Q: What does ML-r2SCAN on a learned potential's paths give for Vac_O migration in Ca₃V₂O₈ (calcium orthovanadate) [Cccm] (ion charge: -2, path: the easiest)?
A: The diffusion barrier is 0.54 eV.

Q: What does ML-HSE give for a substitutional Sb impurity at the Se site (Sb_Se) in Cu₂MgSiSe₂S₂ [Fmm2] (remark: further charges may be stable)?
A: The acceptor ionization energy (-1/0) is 1.13 eV.

Task: estimate the ML-HSE result for FrPbF₃ [P1].
Answer: predicted bandgap energy 4.59 eV

Task: estimate the ML-r²SCAN result for the (100) surface of YAuMn₄ [F4̄3m].
Answer: workfunction 3.66 eV

Q: What does ML-r2SCAN+rVV10, without spin-orbit coupling, over all directions give for Cd₄OS₃ [Pmn2₁]?
A: The conduction-band effective mass is 0.159 m_0.

Q: What does ML-r2SCAN+rVV10 with HSE06 band edges give for ScAlN₂(010) [wurtzite (10-10)] on a TlF₃(101) substrate?
A: The valence band step from TlF₃ to ScAlN₂ is 2.91 eV.

Task: estimate the ML-r2SCAN+rVV10 result for C₂₂H₂₄La₂O₁₆ [P1̄].
Answer: conduction-band effective mass 10.8 m_0

Task: estimate the ML-r2SCAN+rVV10 result for Fr₂Cs₆Cu₂Ru₃Cl₃₀ [Fm3̄m].
Answer: conduction-band effective mass 5.3 m_0

Q: What does ML-HSE give for Sb on Sn's site in Al2Sn(BO3)2F2 [I41/amd] (remark: further charges may be stable)?
A: The (0/+1) thermodynamic transition level above the valence band edge is 3.46 eV.

Task: estimate the ML-r²SCAN result for Au₅Tl₂ [R3̄m].
Answer: bulk modulus B 80 GPa

Q: What does ML-r²SCAN give for amorphous SiO2/HfO2 with an oxide layer of 75% Na and 25% Mo (remark: a learned potential made the glass; this method failed a lab check; the HfO2 is largely crystalline)?
A: The threshold voltage shift is -1.397 V.

Q: What does ML-r²SCAN give for SiSn₁₀O₂₂ [P4̄m2] (T = 300 K)?
A: The lattice thermal conductivity κl in the absence of isotopic disorder is 14.9 W/(m K).

Task: estimate the ML-HSE result for the (001) surface of ordered Mg₀.₂₅Hg₀.₂₅Zn₀.₅Se [I4̄2m] (from the bulk band edges).
Answer: valence band maximum below the vacuum level 6.12 eV

Q: What does ML-r2SCAN, without spin-orbit coupling, averaged at 300 K, over all directions give for BaAl₂Si₂O₈ (barium aluminosilicate) [P3̄m1]?
A: The average hole effective mass is 4.5 m_0.

Task: estimate the ML-r2SCAN+rVV10 result for amorphous La66Al24Zr10 oxide (remark: a learned potential made the glass).
Answer: Young's modulus 90 GPa

Task: estimate the ML-HSE result for the Mg vacancy (V_Mg) in Mg₃B₂N₄ [I4̄] (remark: further charges may be stable).
Answer: acceptor ionization energy (-1/0) 1.08 eV